Provenance: each value below was estimated by a machine-learned model emulating the named method, and none was calculated or measured. Some random noise has been added.

Our estimated DFT-HSE06 estimate of the neutral-interstitial binding energy for the complex formed when an extra Cr atom between lattice sites joins a vacancy decorated with one C on adjacent substitutional sites in diamond cubic silicon (#227) is 3.98 eV.
Checked the estimated DFT-r2SCAN relaxed separation work (lower of the values for leaving the impurity on the film or on the substrate) for the interface between Os(0001) and ZnO(101̄0) containing an amount of N equivalent to 0.62 ML (remark: not checked against measurements) and got about 0.6 J/m².
The estimated DFT-r2SCAN value of the segregation energy (negative when the best interface site is more stable than a site inside the semiconductor) for the Al_i defect sitting between the Ca film and the Si(110) surface (remark: an idealized interface) is -3.0 eV.
For the In(101)/polar orthorhombic hafnia-structured HfO₂(100) stack with 4.0 O atoms per square nanometre between the layers (remark: this method failed a lab check: a work of adhesion's change between two substrates), estimated r2SCAN+rVV10 gives the relaxed separation work as 1.6 J/m².
Q: What is the estimated DFT-r2SCAN segregation energy per dopant atom for Al on Ge(111) with the S_i defect at the interface (remark: an idealized interface)? A: -2.2 eV.
The table lists the estimated DFT-HSE06 pairing energy for neutral defects (positive = bound) for the complex formed by the palladium interstitial and the nickel interstitial in zinc-blende Si0.5Ge0.5 (F-43m, chemically ordered alloy) as 1.15 eV.
Applied to the barium-carbon pair (Ba_Ca–C_i) in CaF2 (Fm-3m, No. 225), estimated DFT-HSE06 gives the complex binding energy (neutral pair from neutral constituents, positive = bound) as 1.1 eV.
